{"compound": "Na2CeO3", "space_group": "C2/m", "method": "ML-r2SCAN with spin–orbit coupling", "conduction-band spin splitting [meV]": 0.0}